Estimated by a model fitted to DFT

Q: What does surrogate HSE give for Re on Mo's site next to interstitial Co in 2H-MoS2 (space group P63/mmc)?
A: The binding energy of the complex (positive if bound) for E<sub>F</sub> = E<sub>v</sub> + E<sub>g</sub>/2 is -0.28 eV.

Q: What does surrogate HSE give for As on O's site next to Fe on Zr's site in monoclinic ZrO2 (space group P21/c)?
A: The binding energy of the complex (positive if bound) for (As<sub>O</sub>-Fe<sub>Zr</sub>)<sup>0</sup> formed from As<sub>O</sub><sup>+1</sup> + Fe<sub>Zr</sub><sup>-1</sup> is 1.43 eV.